formula & symmetry & functional & highest plasma frequency [eV] \\
\hline
rhombohedral IrS$_{3}$Sc$_{8}$Te$_{4}$ & No. 166 & ML-r2SCAN+rVV10 & 2.49 \\